Machine-learning estimates, not calculations

## m-hafnium(IV) oxide, complex of a P-on-Hf substitution and interstitial F
ML-estimated HSE results
binding energy E_b (energy released on pairing) for P_{Hf} (q = -3) + F_{i} (q = -1) -> (P_{Hf}-F_{i}) (q = -4): -0.1 eV